Within ML-r2SCAN+U, the (101) surface plane of FeSnF$_6$ (P-1) is found to have a tensile surface stress averaged over directions of 0.2 N/m.
lithium silver nitride (Li2AgN) (#216) was studied in ML-HSE06, where its birefringence equals 0.05.